# Neural-network predictions (not calculations)

Formula; Space group; Case; Theory; Remark; (0/−1) thermodynamic transition level above the valence band edge [eV]
Zn₂SeS; No. 160; nitrogen atom occupying a sulfur lattice site; ML-HSE06 hybrid DFT; further charges may be stable; 0.09
sodium niobium oxide; No. 148; missing oxygen atom; ML-HSE06 hybrid DFT; further charges may be stable; 4.80
MgAl₂SiN₄; No. 121; carbon atom occupying a nitrogen lattice site; ML-r2SCAN with HSE06 band edges; further charges may be stable; 2.48
SrCuAs; No. 194; oxygen atom occupying an arsenic lattice site; ML-r2SCAN with HSE06 band edges; further charges may be stable; 0.25
Y₃CuGeSe₇; No. 173; phosphorus atom occupying a selenium lattice site; ML-r2SCAN with HSE06 band edges; further charges may be stable; 0.52
germanium oxide; No. 152; aluminum atom occupying a germanium lattice site; ML-HSE06 hybrid DFT; further charges may be stable; 1.45
NaPdF₄; No. 14; missing fluorine atom; ML-r2SCAN with HSE06 band edges; further charges may be stable; 2.69
NaMg6GaS8; Fm-3m; F on S's site; ML-HSE06 hybrid DFT; further charges may be stable; 2.58
CaZrO3; Pnma; Ru on O's site; ML-HSE06 hybrid DFT; further charges may be stable; 3.62
Cu3MoO3F3; P42nm; N on Mo's site; ML-HSE06 hybrid DFT; further charges may be stable; 0.64
Cu₃VS₄; No. 215; tin atom occupying a vanadium lattice site; ML-r2SCAN with HSE06 band edges; further charges may be stable; 0.70
MoN2; P63/mmc; O on N's site; ML-HSE06 hybrid DFT; further charges may be stable; 1.03